Predictions of a model fitted to DFT (not calculations).

With ML-r2SCAN, we obtain for amorphous Te56B21Ti16Ba7 oxide (remark: a learned potential made the glass) a static relative permittivity εr of 18. With ML-r2SCAN, we obtain for a-B–Nb–O (24.6 at.% B, 11 at.% Nb and 64.4 at.% O) (remark: a learned potential made the glass) a static relative permittivity εr of 8. Calculations on a-GeSbSe (atomic ratio Ge:Sb:Se = 20:25:55) with ML-r2SCAN (remark: a learned potential made the glass) yield a static relative permittivity εr of 20. With ML-r2SCAN, we obtain for a-SiSbTeS (atomic ratio Si:Sb:Te:S = 27:16:15:42) (remark: a learned potential made the glass) a static relative permittivity εr of 9. With ML-r2SCAN, we obtain for a-In–Ge–O (23.9 at.% In, 13.4 at.% Ge and 62.7 at.% O) (remark: a learned potential made the glass) a static relative permittivity εr of 13. With ML-r2SCAN, we obtain for amorphous Al53Mo23Si19Ni5 oxide (remark: a learned potential made the glass) a static relative permittivity εr of 8. Calculations on a-Sc–B–Zr–O (18.3 at.% Sc, 9.9 at.% B, 9.9 at.% Zr and 62 at.% O) with ML-r2SCAN (remark: a learned potential made the glass) yield a static relative permittivity εr of 17. With ML-r2SCAN, we obtain for a-Si–Nb–Ta–O–N (24 at.% Si, 6.8 at.% Nb, 3 at.% Ta, 53.6 at.% O and 12.6 at.% N) (remark: a learned potential made the glass) a static relative permittivity εr of 8.